Estimates, from a fitted model

For each compound: ML-estimated refraction index; ML-estimated bulk modulus [GPa]
LiBaHSeO5 (#14) is 1.7 48.7
Ge3As2 is 4.5 49.7
SrNa2H12Mo2O14 is 1.6 29.3
Ce3Si2O8I is 1.9 107
Eu2Ge2O7 is 1.9 123
Sr2MgP2(H2O5)2 (#2) is 1.6 71
Ba4Sn2PtO10 is 2.1 110
GdNbPtO6 is 2.3 160
Er2OSe2 is 2.6 87
K3AlCdF8 is 1.4 48.9
Al0.27In0.73N is 2.5 150
CaTl3IF4 is 2.0 22.9
MnC2N2 is 1.7 40.5
Be0.0336Mg0.0224Hf0.056In0.888P is 3.2 69
Be3Ga2Ge6O18 is 1.7 149
Cs2Mn2(SO4)3 is 1.6 34.6
BaSm4O7 is 2.1 126
SrBe3Zn2N4 is 2.2 123
Pb0.51Ba0.49F2 is 1.7 49.4
Cs4FeAuO5 is 1.9 35.5
Na2Mg2Si2S3O16 is 1.6 69
Y2Cu(MoO3)4 is 2.5 161
(NF4)2SnCl6 is 1.6 8.1
LiPd2Cl5 is 2.1 22.4